# Output of a DFT surrogate for known or invented materials (not calculations)

Calculations on Mg2PbGeSe4 in Ama2 with ML-r2SCAN+rVV10 yield a r2SCAN-BTE orientationally averaged lattice thermal conductivity at 300 K in the isotopically pure limit of 1.22 W/m·K.